Predictions of a model fitted to DFT for materials that may not exist

Q: What does ML-r²SCAN+rVV10 give for AcDy₂MgSiS₇ (Cm, No. 8)?
A: The shear modulus is 32.0 GPa.

Task: estimate the ML-r²SCAN result for intermetallic Ca₄ScGa₃Ir₂ (F222, No. 22).
Answer: shear modulus 22.8 GPa